Crystal & Space group & Theory & Width of hyperbolic range [eV] \\
\hline
Ru$_{3}$Sn$_{3}$Y$_{2}$ & Pmmm & ML-r2SCAN+rVV10 & 0.000 \\
Ti3Al3Zn6AgRh5 & P4/mmm & ML-DFT (r2SCAN) & 0.000 \\
LaPd2In & Cmcm & ML-DFT (r2SCAN) & 0.000 \\
Ag$_{18}$Al$_{13}$Ce$_{15}$La$_{3}$Pd$_{7}$ & P3m1 & ML-DFT (r2SCAN) & 0.000 \\
Co$_{5}$Mo$_{6}$Si$_{2}$ & C2/m & ML-DFT (r2SCAN) & 0.000 \\
InTa$_{2}$Ti$_{2}$ & I4/mmm & ML-DFT (r2SCAN) & 0.000 \\
Ga$_{4}$LaRu$_{12}$Sr$_{7}$ & P2/m & ML-DFT (r2SCAN) & 0.000 \\
Ag$_{2}$BaTc$_{10}$U$_{2}$Zn$_{2}$ & P-3m1 & ML-DFT (r2SCAN) & 0.000 \\